However they are worded, all statements below give machine-learned estimates of the named method's results, not calculations or measurements. Some random noise has been added.

Density functional theory with ML-predicted hybrid DFT (HSE06) puts the pair binding energy (positive = bound) for neutral pair from neutral constituents for Ge on Ti's site next to interstitial N in anatase TiO2 (I41/amd) at 0.1 eV.
For the binding energy of the complex for neutral defects (positive means attraction) for a Mo dopant on a Ti site adjacent to a Zr dopant on a Ti site in anatase TiO2, the ML-predicted hybrid DFT (HSE06) value is 0.64 eV.
The ML-predicted hybrid DFT (HSE06) prediction for the binding energy of the complex for neutral defects (> 0 is attractive) of a hafnium atom occupying a lanthanum lattice site adjacent to an antimony atom occupying an oxygen lattice site (Hf(La)–Sb(O)) in hexagonal lanthanum oxide is 3.3 eV.
The ML-predicted hybrid DFT (HSE06) value of the complex binding energy for neutral defects (energy cost of separating the pair) for the vacancy–Mn complex (VO–MnIn) in bixbyite indium oxide (Ia3̄, #206) is 0.0 eV.
In this work, the binding energy (energy released on pairing) for neutral defects for a Sc–Ni defect pair (Sc_Al–Ni_i) in alpha-aluminium oxide at the ML-predicted hybrid DFT (HSE06) level is 1.3 eV.
For As on O's site next to interstitial Li in β-Ga2O3 (C2/m), we find the ML-predicted hybrid DFT (HSE06) association energy (> 0 is attractive) for neutral pair from neutral constituents to be 1.59 eV.
We consider one Ni atom adsorbed on the sheet adjacent to one Ni atom in place of a host W atom in 1L-WSe₂, for which the ML-predicted hybrid DFT (HSE06) neutral-state binding energy is 3.25 eV.
The ML-predicted hybrid DFT (HSE06) data give the pair stabilization energy (energy saved by combining two neutral defects into a neutral complex) for an extra Sc atom on the monolayer and one H atom adsorbed on the sheet on neighbouring sites in 1L-MoS₂ as 2.8 eV.
With ML-predicted hybrid DFT (HSE06), the pairing energy (positive if bound) for neutral defects for an interstitial W atom next to a Bi-on-Al substitution in corundum (Al2O3) is about 1.3 eV.
This section concerns a chromium–zirconium defect pair (Cr_In–Zr_Ga) in CuAu-I ordered In0.5Ga0.5As (P-4m2, ordered alloy phase), whose binding energy Eb (positive means attraction) for neutral pair from neutral constituents in ML-predicted hybrid DFT (HSE06) is 0.5 eV.
According to ML-predicted hybrid DFT (HSE06), the binding energy (positive if they attract) (between neutral defects) for Mo_In-Cr_In in indium phosphide equals about 0.27 eV.
We consider the complex formed by the fluorine self-interstitial and a substitutional bismuth impurity at the fluorine site in CaF2 (Fm-3m, No. 225), for which the ML-predicted hybrid DFT (HSE06) binding energy (positive if they attract) (between neutral defects) is 3.0 eV.
Note that the ML-predicted hybrid DFT (HSE06) E_bind (energy cost of separating the pair) for neutral defects for the W-H pair (W_Ti–H_O) in rutile TiO2 is -0.3 eV.
The ML-predicted hybrid DFT (HSE06) prediction for the binding energy (positive if they attract) (between neutral defects) of a pair made of an interstitial vanadium atom and an interstitial Cu atom in 4H-SiC (P63mc) is 1.1 eV.
At the ML-predicted hybrid DFT (HSE06) level, the pairing energy (positive = bound) for neutral defects for a complex of O-site Te and N in an interstitial position in tetragonal O₃SrTi is 0.8 eV.
Note that the ML-predicted hybrid DFT (HSE06) pairing energy (neutral defects, > 0 is attractive) for an In–Zr defect pair (In$_\text{Mg}$–Zr$_\text{i}$) in magnesia is 1.68 eV.
